formula & symmetry & theory & magnetisation [T] \\
\hline
As1 Ce1 Ge1 H1 & P1 & ML-r2SCAN & 0.020 \\